Surrogate-model predictions

ZB gallium arsenide, complex formed by a substitutional bromine impurity at the arsenic site and a substitutional cadmium impurity at the gallium site / ML-predicted hybrid DFT (HSE06) / pairing energy for (Br(As)-Cd(Ga)) (q = +1) from Br(As) (q = +2) + Cd(Ga) (q = -1) (isolated defects minus complex): 0.94 eV
baddeleyite (zirconium dioxide), complex formed by a substitutional silicon impurity at the oxygen site and an interstitial copper atom / ML-estimated hybrid DFT (HSE06) / pairing energy for (Si(O)-Cu(i)) (q = -3) from Si(O) (q = -2) + Cu(i) (q = -1) (isolated defects minus complex): 0.82 eV